These calculated values have been blurred a little, so none is exact

zinc-blende GaAs (F-43m), nearest-neighbour pair of substitutional Se on the As site and B occupying one Ga site
functional: approximate HSE06
energy released by the reaction B_Ga(0) + Se_As(+1) → B_Ga–Se_As(+1): -0.29 eV